compound	space group	method	predicted VBM–CBM gap [eV]
Co2(CO3)Br2	P21/m	ML-HSE06 hybrid DFT	3.87
Ag3MnGa3O8	R-3m	ML-HSE06 hybrid DFT	2.39
yttrium magnesium calcium oxide (Y2MgCaO6)	C2/m	ML-HSE06 hybrid DFT	4.75
ZnZrO2F2	Pmma	ML-HSE06 hybrid DFT	5.33
Cs4S3N4O13	P2_1	ML-HSE06 hybrid DFT	4.47
Cu3Ag3Sn3GeSi6P12	R3m	ML-HSE06 hybrid DFT	0.68
WMoO4	P-1	ML-HSE06 hybrid DFT	0.66
YAl5Si3	Cmcm	ML-HSE06 hybrid DFT	0.00